Estimated by a model fitted to DFT

Within ML-estimated HSE06, one Mo atom in place of a host Ga atom and In substituting for Ga side by side in wurtzite GaN (remark: shallow levels aren't counted) is found to have a transition level above valence band (+2/+1) of 1.54 eV. Within estimated HSE06, a complex of a single Si atom replacing Al and substitutional S on the O site at nearest-neighbour separation in alpha-Al2O3 [R-3c] (remark: shallow levels aren't counted) is found to have a transition level for -2/-3 relative to the VBM of 7.75 eV. Within estimated HSE06, a Sc atom occupying a C site beside substitutional Ga on the Si sublattice in 4H-SiC [P63mc] (remark: shallow levels aren't counted) is found to have a location of ε(0/-1) above the valence band edge of 1.84 eV. Within ML-HSE06, Li at an interstitial site and the Mo-on-Hf substitution side by side in HfO2 [Pca21] (remark: shallow levels aren't counted) is found to have a E(0/-1) − E_VBM of 4.84 eV. Substitutional Zn on the Si site as a nearest neighbour of Hf occupying one Si site in α-quartz SiO2 [P3221] was studied in estimated HSE06 (remark: shallow levels aren't counted), where its thermodynamic charge transition level (0/-1) from the valence band equals 2.35 eV. Ag on Si's site next to interstitial C in Si-I was studied in ML-estimated HSE06 (remark: shallow levels aren't counted), where its +1/0 ionization level above the VBM equals 0.27 eV. Within ML-estimated HSE06, a complex of Cl at a S site and interstitial Cl in molybdenite (MoS2) [P63/mmc] (remark: shallow levels aren't counted) is found to have a transition level above valence band (+2/+1) of 0.33 eV. A nearest-neighbor pair of an extra, interstitial O atom and Sr at a Hf site in Hf0.5Zr0.5O2 in hafnia's polar orthorhombic form, with Hf and Zr in alternate (001) planes was studied in estimated HSE06 (remark: shallow levels aren't counted), where its E(0/-2) − E_VBM equals 1.61 eV.